Predictions of a model fitted to DFT for materials that may not exist (not first-principles results):

HfTa2Co2CuInSn2 (No. 156) | ML-r²SCAN, quasi-harmonic to first order | mean linear thermal expansion coefficient at 300 K from r2SCAN: 7.5 10⁻⁶/K
Pd2Y3S6 (R3c) | ML-r²SCAN+rVV10 | K0: 76 GPa
BeAl15Hf7VO40 (No. 1), for T = 300 K | ML-r²SCAN | isotopically pure lattice thermal conductivity: 7.1 W/(m K)
RbCuIrF4 (No. 5) | ML-r²SCAN+rVV10 | average electron effective mass: 2.75 m_e
TiMoGeC (No. 164), (10-12)-oriented surface | ML-r²SCAN | E_vac − EF: 3.85 eV
interface between Fe(110) and Sr-terminated SrZrO3(101) | ML-r²SCAN+rVV10 with HSE06 band edges | barrier height ΦBn: 1.34 eV
BaLa2WO7 (No. 14) | ML-r²SCAN | static dielectric constant κ: 27.0
TiSi on AlN(000-1) | ML-r²SCAN with HSE06 band edges (remark: this method failed a lab check) | barrier height ΦBn: 2.15 eV
MgPd6Tl (No. 107), (110)-oriented surface | ML-RPBE | H adsorption energy (RPBE): -0.44 eV
SrMg2S3 (No. 164), Ru_Mg defect, under the most favorable growth conditions for the defect | ML-r²SCAN with HSE06 band edges (remark: further charges may be stable) | E_form (EF at midgap): 1.21 eV
Ba3Ge4Si2 (No. 12) | ML-r²SCAN | G: 30.5 GPa
Pt(111)–MoS2 monolayer interface | ML-r²SCAN+rVV10 with HSE06 band edges (remark: this method failed a lab check) | barrier height ΦBn: 0.88 eV